Neural-network predictions for real and hypothetical materials:

[ML-r2SCAN+rVV10] SiSrKON glass (30.8 at.% Si, 9.4 at.% Sr, 4.5 at.% K, 19.4 at.% O and 36 at.% N) (remark: a learned potential made the glass): formation energy E_f = -1.8 eV atom⁻¹
[ML-r2SCAN] orthorhombic Ba7 Co14 O24 Zn1 Zr1 (#43) (remark: without LO-TO splitting): highest-frequency Γ mode without LO–TO splitting = 714 cm^-1
[ML-r2SCAN+rVV10 with HSE06 band edges] film of GeS(001) [Pnma] on GaAs(110) [F-43m]: VBM of GeS relative to GaAs = -0.3 eV
[ML-r2SCAN] PdSr5Ru3Ta2O18 (R3): formation energy per atom = -2.4 eV atom⁻¹
[ML-r2SCAN with HSE06 band edges] orthorhombic Ba3 Ca4 S7 (#71), point defect As_S, growth conditions most conducive to defect formation (remark: further charges may be stable): formation energy (EF = Eg/2) = 1.0 eV
[ML-r2SCAN] ZrIr3/β-Ga2O3(001): energy per unit interface area = 0.9 J m⁻²
[ML-r2SCAN] orthorhombic B2 Ce1 Fe3 (#65), neutral point defect v_Ce, μ_Ce at the Ce-rich limit: energy of formation = 3.1 eV
[ML-r2SCAN+rVV10 with HSE06 band edges] film of MgPdF6(0001) [R-3] on LaAlO3(110) [Pm-3m]: VBM of MgPdF6 relative to LaAlO3 = -2.6 eV
[ML-r2SCAN+rVV10] tetragonal In6 Mg3 Se10 Te2(1 0 1) slab (#122): specific surface energy = 0.6 J m⁻²
[ML-HSE06 on a learned potential's paths] trigonal Cd1 Ge4 O9 (#150), cadmium interstitial migration, ion charge: 2, path: the easiest: migration barrier = 0.7 eV
[ML-r2SCAN with HSE06's shift] tellurium silicon titanium barium oxide glass (Si/(Te+Si+Ti+Ba) = 0.26, Ti/(Te+Si+Ti+Ba) = 0.11, Ba/(Te+Si+Ti+Ba) = 0.06) (remark: a learned potential made the glass; this method failed a lab check): predicted Tauc optical gap = 3.7 eV
[an ML model of a dielectric-dependent hybrid with spin–orbit coupling] Bi0.5Y0.5ScO3/SrSnO3 interface, pseudomorphic on KTaO3(001) (remark: this method failed a lab check): VBM of Y0.5Bi0.5ScO3 relative to SrSnO3 = 1.7 eV
[ML-r2SCAN+rVV10] hexagonal Bi1 Mn1(11-22) slab (#194): specific surface energy = 0.8 J m⁻²
[ML-r2SCAN] monoclinic B2 Bi3 Lu3 O20 Sb2 (#9): hole mass = 9 mₑ
[ML-r2SCAN] orthorhombic Nb2 O6 Sr1 (#55): compression modulus = 126 GPa
[ML-HSE06] BiGeTe2F (R3m): predicted Eg = 1.0 eV